- (0 0 1) In4CaLi2 surface in #139: ML-RPBE RPBE adsorption energy of OH -1.18 eV
- Hf21Ni3Sn7Te in I-42m, (114) surface: ML-r²SCAN vacuum work function 3.86 eV
- junction between InxGa1−xSb (x = 0.25) and In0.375Al0.625As0.6875Sb0.3125 on a (001) In0.25Ga0.75Sb substrate: ML-HSE06+SOC (remark: this method failed a lab check) conduction band offset Ec(second layer) − Ec(first layer) 0.09 eV
- a-Ge31Sb15Te45Se9 (at.%): ML-r²SCAN (remark: a learned potential made the glass) static relative permittivity εr 35.1
- Al10Ga3ZnZrSc in #99: ML-r²SCAN electron-phonon resistivity at 300 K 12.3 uOhm cm
- junction between InxAl1−xAs (x = 0.5) and MgS1−xSex (x = 0.5) on a (110) Ge substrate: ML-HSE06+SOC (remark: this method failed a lab check) conduction band offset Ec(second layer) − Ec(first layer) 0.35 eV
- SnZn48MnTi7Zr7 in #187: ML-r²SCAN plasma frequency 2.30 eV
- K4TiS4 in P-1, interstitial K, in the growth that favours it most: ML-r2SCAN with HSE06 band edges (remark: further charges may be stable) defect formation energy with EF halfway between the VBM and CBM 0.07 eV
- β-Al1.5In0.25Ga0.25O3/β-Al0.5In0.25Ga1.25O3 on β-Ga2O3(001): an ML model of a dielectric-dependent hybrid+SOC (remark: this method failed a lab check) conduction band offset Ec(second layer) − Ec(first layer) -0.67 eV
- FeAsO3 in #14: ML-r2SCAN+U and HSE06 optical dielectric constant 3.86
- amorphous 71.8SiO<sub>2</sub>·19.2Y<sub>2</sub>O<sub>3</sub>·9Al<sub>2</sub>O<sub>3</sub>: ML-r²SCAN (remark: a learned potential made the glass) formation energy per atom (ΔEf) -3.21 eV atom⁻¹
- Si7B5C7 in Cm: ML-r²SCAN orientation-averaged linear expansion coefficient α(300 K) 2.4 ppm/°C
- W2SeS3 in #6, O interstitial defect (O_i), at the chemical potential limit most favorable to the defect: ML-r2SCAN+rVV10 with HSE06 band edges (remark: further charges may be stable) defect formation energy with EF halfway between the VBM and CBM 2.49 eV
- Bi3Al5O12 in Ia-3d, F on O's site: ML-r2SCAN with HSE06 band edges (remark: further charges may be stable) E(+/0) - E_VBM 3.62 eV
- PtNi9CoY2La in #166: ML-r²SCAN shear modulus 59 GPa
- (2 1 1) ZrCu4Te4 surface in #202: ML-r²SCAN ionisation energy 4.83 eV
- Ru2In8Mg21Ba8 in #25: ML-r²SCAN shear modulus 17.6 GPa
- a-Hf0.36La0.32Zr0.32O1.1N0.49: ML-r2SCAN+rVV10 (remark: a learned potential made the glass) Young's modulus of elasticity 117 GPa
- (2 1 0) SnBeZnSiN4 surface in #7: ML-r²SCAN γ_surf 1.92 J/m2
- SnK8Sb4 in #227, C on the Sb site (C_Sb): ML-r2SCAN+rVV10 with HSE06 band edges (remark: further charges may be stable) E(0/-) - E_VBM 1.18 eV
- FeLi3Rb2O4 in #14: ML-r2SCAN+U hole eff. mass 13.8 mₑ
- a-(Ta2O5)0.639(BaO)0.23(GeO2)0.131: ML-r2SCAN with HSE06's shift (remark: a learned potential made the glass; this method failed a lab check) estimated Tauc band gap 4.76 eV
- Ti4ScSe8 in #5: ML-r2SCAN, quasi-harmonic to first order mean linear thermal expansion coefficient at room temperature from r2SCAN 11.9 ppm/°C
- Rb2MgTe2O6 in #166, neutral O vacancy (V_O), O-rich limit: ML-r²SCAN formation enthalpy 3.22 eV
- (1 0 0) Sc8BaC4 surface in #11: ML-r²SCAN vacuum work function 2.84 eV
- Zr30ScC31 in #148: ML-r²SCAN bulk modulus 226 GPa
- Zn(10-10)/SnSe2 monolayer contact: ML-r2SCAN+rVV10 unrelaxed W_sep 0.64 J/m2
- Zn0.8125Mg0.1875Se0.1875Te0.8125/Cd0.5625Mg0.4375S on In0.25Al0.75As(001): ML-HSE06+SOC (remark: this method failed a lab check) valence band offset Ev(first layer) − Ev(second layer) 1.81 eV
- film of Rh(001) on Na2O(111): ML-r2SCAN+rVV10 (remark: this method failed a lab check) work of separation (WoS) 0.73 J/m2
- Cs2InGaO4 in P2/m: ML-HSE06 estimated Eg 3.39 eV
- C8H9ClO2 in #62: ML-HSE06 optical dielectric constant 2.69
- Ga2GeI8 in #12: ML-r2SCAN+rVV10 hole eff. mass 1.84 mₑ